Estimates, from a fitted model

For each compound: ML-estimated total thermal conductivity [W m⁻¹ K⁻¹]; ML-estimated highest phonon frequency [cm^-1]; ML-estimated Youngs modulus [GPa]; ML-estimated volume per atom [Å³]; ML-estimated enthalpy of formation [eV/at.]
CaIn2Se4 [Cccm] is 1.21 244 45.5 27.5 -1.09
CSe2 is 4.44 1318 7.2 29.3 0.55
KNdO2 is 4.03 429 115 17.65 -2.93
Nb0.45Hf0.55As is 8.3 266 194 18.31 -0.92
CaBeS2 is 5.1 559 96 18.83 -1.78
SrAg4P2 is 10.3 265 71 19.63 -0.35
LaAsSe3 is 0.75 243 56 25.9 -1.22
GaV0.95Ta0.05Zn2 is 36.0 278 176 14.41 -0.17
ZrAg4As2 is 4.10 216 82 18.44 -0.31
Cr0.75In0.25SnTe3 is 0.70 225 43.4 29.3 -0.32
Cs3Al2CoBr11 is 0.59 338 14.7 34.9 -1.57
KMgPb is 1.46 229 27.2 33.6 -0.27
ErCo4P12 is 8.1 488 267 14.01 -0.57
ZnS0.99Se0.01 is 14.8 313 87 19.84 -1.06
FeSb0.4Bi1.6O4 is 1.47 685 68 15.18 -1.38
Ca0.61La0.39FeAs2 is 1.73 278 110 19.76 -0.79
Cs8SiSe6 is 0.441 338 15.6 41.1 -1.29
Ag3TbAu2 is 34.4 196 98 18.78 -0.35
Er2InS4 is 2.37 337 64 24.5 -1.82
Nd2BaO4 is 1.71 550 131 16.95 -3.50
Cu3NbS3.68Se0.32 is 3.14 435 64 20.4 -0.70
Co(NS3)2·2H2O is 1.88 2320 25.3 15.34 -0.30
Cr6NiTe2 is 2.99 291 105 15.34 -0.10
Ba5Ga2Sb6 is 0.91 186 49.1 36.1 -0.97
Cl2CuSSb is 0.95 353 43.7 22.1 -0.65
YTiSb is 8.2 231 105 23.3 -0.88
Cd2SnSe4 is 1.41 229 38.2 28.2 -0.57
Si2Pd is 29.5 360 129 15.36 -0.33
Ag3SbSe3 is 0.258 216 18.4 24.0 -0.18
BaRbF3 is 1.89 288 44.8 22.0 -3.64
In2Te5O13 is 1.64 795 72 14.64 -1.31
Mn0.06Fe2.932O4 is 6.8 634 167 10.24 -1.68